Estimated by a model fitted to DFT

Q: What does estimated HSE give for Cl on N's site next to O on N's site in h-BN [P63/mmc]?
A: The binding energy (positive if they attract) (between neutral defects) is 1.1 eV.